# A fitted model's guesses for known or invented materials

[ML-HSE06 hybrid DFT] Bi8Fe7VO24 (P-1): estimated energy gap = 2.08 eV
[ML-HSE06 hybrid DFT] Ra2Sr3Sn3O9 (#129): estimated energy gap = 1.36 eV
[ML-HSE06 hybrid DFT] KAc3Zr3GeS9 (#174): estimated energy gap = 0.48 eV
[ML-HSE06 hybrid DFT] Hf3MoN6 (#11): estimated energy gap = 1.58 eV